tetragonal BMo
functional: ML-r²SCAN
remark: without LO-TO splitting
highest-frequency Γ mode without LO–TO splitting: 664 cm^-1

Ag₄F₁₆O₄P₃Sb [No. 5]
functional: ML-r²SCAN
remark: without LO-TO splitting
highest-frequency Γ mode without LO–TO splitting: 1136 cm^-1

MnSnVO6 [P21/c]
functional: ML-r2SCAN+U
remark: without LO-TO splitting
highest-frequency Γ mode without LO–TO splitting: 803 cm^-1

FrH [No. 225]
functional: ML-r2SCAN+rVV10
remark: without LO-TO splitting
highest-frequency Γ mode without LO–TO splitting: 422 cm^-1

CsBa2NaSr2Nb10O30 [C2/c]
functional: ML-r²SCAN
remark: without LO-TO splitting
highest-frequency Γ mode without LO–TO splitting: 926 cm^-1

HfMg₆Ni₂O₁₈Sn₄ [No. 36]
functional: ML-r²SCAN
remark: without LO-TO splitting
highest-frequency Γ mode without LO–TO splitting: 725 cm^-1

CaSrSi4 [Pnma]
functional: ML-r²SCAN
remark: without LO-TO splitting
highest-frequency Γ mode without LO–TO splitting: 475 cm^-1

AuBaGa [No. 12]
functional: ML-r²SCAN
remark: without LO-TO splitting
highest-frequency Γ mode without LO–TO splitting: 172 cm^-1

SnGeSe2 [P213]
functional: ML-r2SCANh
remark: without LO-TO splitting
highest-frequency Γ mode without LO–TO splitting: 221 cm^-1

Ga₂GeTi₂ [No. 139]
functional: ML-r²SCAN
remark: without LO-TO splitting
highest-frequency Γ mode without LO–TO splitting: 298 cm^-1

Cu₂FO₂Rh [No. 11]
functional: ML-r2SCAN+U
remark: without LO-TO splitting
highest-frequency Γ mode without LO–TO splitting: 667 cm^-1

AlGa₆H₁₁Rb₃ [No. 65]
functional: ML-r²SCAN
remark: without LO-TO splitting
highest-frequency Γ mode without LO–TO splitting: 1954 cm^-1

CoO₃Sn [No. 148]
functional: ML-r2SCAN+U
remark: without LO-TO splitting
highest-frequency Γ mode without LO–TO splitting: 637 cm^-1

MgO₅Zr₂ [No. 63]
functional: ML-r²SCAN
remark: without LO-TO splitting
highest-frequency Γ mode without LO–TO splitting: 746 cm^-1

NaSm2IrO6 [P21/c]
functional: ML-r²SCAN
remark: without LO-TO splitting
highest-frequency Γ mode without LO–TO splitting: 687 cm^-1

Ca₂O₆SrW [No. 146]
functional: ML-r²SCAN
remark: without LO-TO splitting
highest-frequency Γ mode without LO–TO splitting: 790 cm^-1